Estimated by a model fitted to DFT

ML-HSE06 run on 2H-WSe2 [P63/mmc], Al substituting for W next to a Li interstitial finished: fixed-charge binding energy (q = -1) = 0.91 eV